Machine-learning estimates, not calculations

| Compound | Space group | Case | Functional | Remark | Result |
|---|---|---|---|---|---|
| 3C-SiC | - | N in place of one C atom beside Ba substituting for Si | ML-predicted HSE06 | - | charge-conserving binding energy for Ba_Si(-2) + N_C(+1) → Ba_Si–N_C(-1) 2.36 eV |
| monoclinic HfO2 | - | Mn atom occupying a Hf site beside Fe in place of one Hf atom | ML-HSE06 | - | binding energy (positive if they attract) (Fe_Hf(-2) + Mn_Hf(-2) → Fe_Hf–Mn_Hf(-4)) -0.75 eV |
| baddeleyite (ZrO2) | - | C on O's site next to In on Zr's site | surrogate HSE06 | - | Fermi-level-dependent binding energy at mid-gap 1.56 eV |
| bixbyite In2O3 | - | molybdenum replacing an indium atom paired with phosphorus substituting for oxygen | ML-predicted HSE06 | - | binding energy (positive if they attract) (Mo_In(+2) + P_O(+5) → Mo_In–P_O(+7)) -2.87 eV |
| InGaZnO4 | P2/m | Ca on the Zn sublattice and a vacancy left by a missing Ga atom side by side, an ordered alloy | ML-estimated HSE06 | shallow levels aren't counted | position of the +1/0 level above the VBM 0.82 eV |
| wurtzite AlN | - | Na on Al's site next to interstitial C | ML-HSE06 | - | binding energy with the Fermi level at mid-gap 1.6 eV |
| Rh | - | Cd_Rh with a neighbouring V_Rh, fcc | surrogate r2SCAN | - | energy barrier for diffusion (excluding formation) 1.92 eV |
| silicon | - | Cl at an interstitial site adjacent to the Li_i defect | ML-HSE06 | - | binding energy (positive if they attract) (Cl_i(0) + Li_i(+1) → Cl_i–Li_i(+1)) 0.36 eV |
| CaF2 | - | B interstitial in the +1 charge state, fluorite-type | ML-estimated r2SCAN | - | activation energy for migration 1.38 eV |
| rutile TiO2 | - | P_Ti bound to a nearest-neighbour Ti vacancy, q = -3 | ML-predicted HSE06 | - | migration enthalpy 2.04 eV |
| zinc-blende SiGe | - | interstitial F and the K_Si substitutional defect on neighbouring sites, an ordered alloy | surrogate HSE06 | - | binding energy (positive if they attract) (Fermi level at mid-gap) 0.96 eV |
| HfSiO4 | I41/amd | first-neighbour pair formed by a vacancy left by a missing Si atom and the Fe interstitial | surrogate HSE06 | - | complex binding energy for total charge +2 4.29 eV |
| h-BN | P63/mmc | Ca in place of one B atom next to a N vacancy | surrogate HSE06 | - | E_B (neutral) 6.18 eV |
| α-Al2O3 | - | 1NN complex of Hf substituting for Al with the P-on-O substitution | ML-predicted HSE06 | - | binding energy (positive if they attract) (Hf_Al(+1) + P_O(+4) → Hf_Al–P_O(+5)) -0.99 eV |
| rutile SnO2 | - | Ni_i defect paired with a single In atom replacing Sn at nearest-neighbour distance | ML-HSE06 | - | charge-conserving binding energy for In_Sn(0) + Ni_i(+2) → In_Sn–Ni_i(+2) 1.15 eV |
| beta-Ga2O3 | C2/m | nearest-neighbour pair of one Mo atom in place of a host Ga atom and As substituting for Ga | ML-estimated HSE06 | - | stabilization energy of the pair in As_Ga(+1) + Mo_Ga(+1) → As_Ga–Mo_Ga(+2) -0.14 eV |